Estimates for ideal, clean interfaces

According to ML-r2SCAN+rVV10, HfN (001) covered by Rh (001) (remark: this method has passed no lab check, and failed one on pairs that react) has an interfacial cleavage energy of 4.42 J/m². According to ML-r2SCAN+rVV10, the Ru (0001)/PtSn2 (110) interface has a work of separation (WoS) of 2.89 J/m². According to ML-r2SCAN+rVV10, the Li2ZrF6 (10-10)/Sr4As2O (001) interface has a work of separation (WoS) of 0.74 J/m². At the ML-r2SCAN+rVV10 level, the BaO (100)/RbF (100) interface shows a work of separation (WoS) of 0.7 J/m². According to ML-r2SCAN+rVV10, I4/mcm Ta2B(211) on P6/mmm LaGa2(10-12) has a work of separation (WoS) of 2.91 J/m². According to ML-r2SCAN+rVV10, the IrSi (011)/YbSi2 (10-11) interface has a work of separation (WoS) of 2.23 J/m². According to ML-r2SCAN+rVV10, TaN-terminated Ta2N (10−11) covered by Hf (0001) (remark: this method has passed no lab check, and failed one on pairs that react) has an interfacial cleavage energy of 3.83 J/m². At the ML-r2SCAN+rVV10 level, the Pd2Si (0001)/TiTe2 (0001) interface shows a work of separation (WoS) of 1.28 J/m². At the ML-r2SCAN+rVV10 level, Fm-3m Pd(111) on P63/mmc Ti(10-10) shows a work of separation (WoS) of 5.48 J/m². At the ML-r2SCAN+rVV10 level, the V3B2 (201)/Zr5Si3 (10-10) interface shows a work of separation (WoS) of 4.58 J/m². At the ML-r2SCAN+rVV10 level, C2/m CoGe(100) on Pca21 ZrO2(100) (remark: this method failed a lab check: work of separation) shows a work of separation (WoS) of 1.03 J/m². At the ML-r2SCAN+rVV10 level, the CdSnAs2 (100)/Ba3In2O6 (001) interface shows a work of separation (WoS) of 0.53 J/m².